Rough figures, taken from calculations and perturbed at random.

With approximate r²SCAN, the lowest energy found at a separation of 5.13 Å relative to the nearest-neighbor pair (charge state +1) for a defect pair of a Ga dopant on an In site and a Si dopant on an In site in cubic indium(III) oxide is about 0.29 eV.
Note that the approximate r²SCAN lowest energy found at a separation of 4.27 Å relative to the nearest-neighbor pair (charge state -3) for C on O's site next to Sc on Zr's site in monoclinic ZrO2 (P21/c) is about -0.53 eV.
Checked the approximate r²SCAN lowest energy found at a separation of 3.76 Å relative to the nearest-neighbor pair (charge state -2) for a defect pair of a N dopant on an O site and a N dopant on an O site in argutite (germania) and got about 0.15 eV.
Evaluating the lowest energy found at a separation of 5.68 Å relative to the nearest-neighbor pair (charge state +2) for O on As's site next to Te on As's site in zinc-blende AlAs (F-43m) with approximate r²SCAN gives -0.2 eV.
Question: For O on N's site next to Si on Al's site in wurtzite AlN (P63mc), what is the lowest energy found at a separation of 3.64 Å relative to the nearest-neighbor pair (charge state +2) in approximate r²SCAN? Answer: -0.30 eV.
Going by approximate r²SCAN, the lowest energy found at a separation of 4.54 Å relative to the nearest-neighbor pair (charge state +2) for a defect pair of a C dopant on a Ga site and an O dopant on a N site in hexagonal gallium(III) nitride should be about 0.8 eV.
The approximate r²SCAN prediction for the lowest energy found at a separation of 3.61 Å relative to the nearest-neighbor pair (charge state -1) of a defect pair of a Mg dopant on a Si site and a N dopant on a C site in 4H-silicon carbide is 1.6 eV.
Here the lowest energy found at a separation of 3.61 Å relative to the nearest-neighbor pair (charge state +2) for a defect pair of a F dopant on an O site and a Sb dopant on a Sn site in rutile stannic oxide (P42/mnm) is given by approximate r²SCAN as about 0.00 eV.
Density functional theory with approximate r²SCAN puts the lowest energy found at a separation of 4.36 Å relative to the nearest-neighbor pair (charge state +3) for a defect pair of a N dopant on a C site and an O dopant on a C site in beta-silicon carbide at -0.19 eV.
For a system consisting of a defect pair of a F dopant on an O site and a Si dopant on an In site in cubic indium(III) oxide, the approximate r²SCAN lowest energy found at a separation of 4.28 Å relative to the nearest-neighbor pair (charge state +2) is 0.58 eV.
Approximate r²SCAN puts the lowest energy found at a separation of 4.36 Å relative to the nearest-neighbor pair (charge state +2) for F on O's site next to P on Si's site in ZrSiO4 (I41/amd) at about -0.77 eV.
The approximate r²SCAN prediction for the lowest energy found at a separation of 3.35 Å relative to the nearest-neighbor pair (charge state +1) of a defect pair of a Ga dopant on a Ge site and an O-site vacancy in rutile germania (P42/mnm) is 0.36 eV.
The value we adopt for the approximate r²SCAN lowest energy found at a separation of 4.98 Å relative to the nearest-neighbor pair (charge state -3) of F on O's site next to a vacancy of Hf in monoclinic HfO2 (P21/c) is 1.13 eV.
With approximate r²SCAN, the lowest energy found at a separation of 3.52 Å relative to the nearest-neighbor pair (charge state 0) for a defect pair of an Al dopant on a Hf site and a F dopant on an O site in o-hafnia (Pca21) is 0.14 eV.
Turning to F on O's site next to Sb on Sn's site in rutile SnO2 (P42/mnm), the approximate r²SCAN lowest energy found at a separation of 4.67 Å relative to the nearest-neighbor pair (charge state +2) amounts to -0.25 eV.
